ML estimates for possibly hypothetical materials (not calculations):

Calculations on the (101) surface of Ba2MgNP in C2/m with ML-r2SCAN yield an ionization potential of 2.34 eV.

With ML-r2SCAN, we obtain for the (100) surface of Cu3Co2IrO6 in C2/m an ionization potential of 4.71 eV.

With ML-r2SCAN, we obtain for the (001) surface of NaRu(SO4)2 in C2/m an ionization potential of 4.35 eV.

Calculations on monoclinic As$_2$GeC$_3$ (010) in Cc with ML-r2SCAN yield an ionization potential of 5.09 eV.

With ML-r²SCAN+rVV10, we obtain for the (0001) surface of Ba2AuAs in R-3m an ionization potential of 3.81 eV.

Calculations on the (11-20) surface of Tl21SiSb7Te21S2 in P3m1 with ML-r²SCAN+rVV10 yield an ionization potential of 4.61 eV.

With ML-r²SCAN+rVV10, we obtain for orthorhombic CdBaCs$_4$S$_4$ (100) in I222 an ionization potential of 3.20 eV.

Calculations on cubic Cd$_{26}$CaO$_{27}$ (100) in F$\bar{4}$3m with ML-r2SCAN yield an ionization potential of 5.36 eV.

Calculations on triclinic Re$_2$Te$_3$S (01$\bar{1}$) in P$\bar{1}$ with ML-r²SCAN+rVV10 yield an ionization potential of 4.90 eV.

With ML-r²SCAN+rVV10, we obtain for monoclinic Sn$_2$Be$_2$As$_3$P (30$\bar{1}$) in C2 an ionization potential of 5.27 eV.

With ML-r2SCAN, we obtain for the (111) surface of MgSiN2 in Pmc21 an ionization potential of 4.85 eV.

Calculations on tetragonal ScSr$_2$O$_3$Cl (101) in P4/nmm with ML-r2SCAN yield an ionization potential of 5.02 eV.